Estimated by a model fitted to DFT

| Crystal | Theory | Remark | W_sep [J/m^2] |
|---|---|---|---|
| tetragonal FeNi (101) on a hexagonal WSe2 (0001) substrate | ML-estimated r²SCAN+rVV10 | this method failed a lab check: work of separation | 0.96 |
| cubic NaF (100) on a cubic Ca2Ta2O7 (100) substrate | ML-estimated r²SCAN+rVV10 | - | 0.35 |
| cubic Li (110) on an orthorhombic Sr2PdO3 (001) substrate | ML-estimated r²SCAN+rVV10 | this method failed a lab check: work of separation | 1.16 |
| P-6m2 WN(0001) on P41212 SiO2(001) | ML-estimated r²SCAN+rVV10 | this method failed a lab check: work of separation | 2.56 |